Surrogate-model predictions

crystal; theory; remark; work of separation [J/m²]
Cmcm ZrSi(010) on Fm-3m Ir(100); ML-estimated r²SCAN+rVV10; -; 6.7
hexagonal Re (0001) grown on cubic CsPbF3 (110); ML-estimated r²SCAN+rVV10; this method failed a lab check: work of separation; 0.84
cubic V (111) grown on cubic HfMo2 (111); ML-estimated r²SCAN+rVV10; -; 5.58
Pm-3m HfIr3(100) on F-43m ZnSe(100); ML-estimated r²SCAN+rVV10; this method failed a lab check: work of separation; 2.94
cubic PrCd (110) grown on cubic ZnSe (110); ML-estimated r²SCAN+rVV10; this method failed a lab check: work of separation; 1.69
tetragonal ZrSiS (001) grown on trigonal PtTe2 (0001); ML-estimated r²SCAN+rVV10; -; 0.42
Cmcm YGe(010) on Pm-3m YB6(110); ML-estimated r²SCAN+rVV10; -; 2.85
cubic PrMg (100) grown on tetragonal In (110); ML-estimated r²SCAN+rVV10; -; 1.98
Pnma TiB(001) on P6/mmm MgB2(10-10); ML-estimated r²SCAN+rVV10; -; 5.92
cubic LaCd (110) grown on orthorhombic FeSe2 (101); ML-estimated r²SCAN+rVV10; this method failed a lab check: work of separation; 2.04
cubic Na (100) grown on cubic LiBr (110); ML-estimated r²SCAN+rVV10; this method failed a lab check: work of separation; 0.24
Hf(0001) on WSi-ended W5Si3(110) (W5Si3 structure); ML-estimated r²SCAN+rVV10; this method has passed no lab check, and failed one on pairs that react; 4.4
cubic SrHg (110) grown on cubic Si (110); ML-estimated r²SCAN+rVV10; this method failed a lab check: work of separation; 2.15
hexagonal TiB2 (10-11) grown on hexagonal Ru (0001); ML-estimated r²SCAN+rVV10; -; 4.58
cubic Ti3InN (100) grown on cubic Pt (100); ML-estimated r²SCAN+rVV10; -; 5.2
cubic Cs (110) grown on cubic Ag (110); ML-estimated r²SCAN+rVV10; -; 0.8
R-3m RbNdS2(10-14) on P63mc BeO(11-20); ML-estimated r²SCAN+rVV10; -; 0.6
I4/mmm In(001) on Pnna BiTaO4(110); ML-estimated r²SCAN+rVV10; this method failed a lab check: work of separation; 0.79
Bi (0001) in contact with CaTiO3 (001); ML-estimated r²SCAN+rVV10; this method failed a lab check: a work of adhesion's change between two substrates; 0.35
cubic LuMg (100) grown on tetragonal Sr2TiO4 (001); ML-estimated r²SCAN+rVV10; this method failed a lab check: work of separation; 2.47
cubic Cu15Si4 (100) grown on tetragonal Mo2N (001); ML-estimated r²SCAN+rVV10; -; 3.07
tetragonal MnAl (001) grown on orthorhombic AlInN2 (010) [wurtzite (10-10)]; ML-estimated r²SCAN+rVV10; this method failed a lab check: work of separation; 2.69
R-3m Ti8C5(01-12) on I-4 ZnGa2Te4(100); ML-estimated r²SCAN+rVV10; this method failed a lab check: work of separation; 1.61
cubic LiZn (111) grown on cubic GaSb (111)A; ML-estimated r²SCAN+rVV10; this method failed a lab check: work of separation; 1.43